## cubic Ti3Pt2Si (Fd-3m)
ML-DFT (r2SCAN) results
vibrational Helmholtz energy A_vib at 600 K: -136 meV/atom

## tetragonal GaAlGeS4 (I-4), Ga-site vacancy
ML-hybrid DFT (HSE06) results
remark: further charges may be stable
trap depth Ec − Et (0/-1): 1.97 eV